Estimates for ideal, clean interfaces

hexagonal SrPd5(0001)/half-Heusler NdPdBi(110) | surrogate r²SCAN+rVV10 (remark: this method failed a lab check: work of separation) | work of separation (WoS) 2.94 J/m²
I4/mmm TaNi2(110) on P6/mmm TaB2(10-11) | surrogate r²SCAN+rVV10 | work of separation (WoS) 4.24 J/m²
body-centered tetragonal In(001)/rhombohedral PdCoO2(0001) | surrogate r²SCAN+rVV10 | work of separation (WoS) 3.62 J/m²
orthorhombic NiSi(111)/hexagonal InGaO3(0001) | surrogate r²SCAN+rVV10 (remark: this method failed a lab check: work of separation) | work of separation (WoS) 2.05 J/m²
fcc Ag(100)/orthorhombic Ag2SO4(001) | surrogate r²SCAN+rVV10 (remark: this method failed a lab check: work of separation) | work of separation (WoS) 1.2 J/m²
cubic HfN(100)/orthorhombic CaSO4(010) | surrogate r²SCAN+rVV10 (remark: this method failed a lab check: work of separation) | work of separation (WoS) 1.21 J/m²
cubic ZnGa2O4(111)/orthorhombic InVO4(010) | surrogate r²SCAN+rVV10 | work of separation (WoS) 1.18 J/m²
tetragonal Ta5Si3(110)/hexagonal WC(11-20) | surrogate r²SCAN+rVV10 | work of separation (WoS) 4.78 J/m²